Estimated by a model fitted to DFT

ML-predicted r2SCAN+rVV10 gives the CaAg(010)/Os(0001) interface a work of separation (WoS) of 2.6 J/m². ML-predicted r2SCAN+rVV10 gives I4/mcm Ta2Ni(101) on Pnma CuSbS2(001) (remark: this method failed a lab check: work of separation) a work of separation (WoS) of 3.71 J/m². ML-predicted r2SCAN+rVV10 predicts that Sc(0001) on a baddeleyite-structured ZrO2(111) substrate (remark: this method failed a lab check: a work of adhesion's change between two substrates) has an interfacial cleavage energy of 2.22 J/m². ML-predicted r2SCAN+rVV10 gives the Ni3Ge(111)/AlSb(111)A interface (remark: this method failed a lab check: work of separation) a work of separation (WoS) of 1.93 J/m².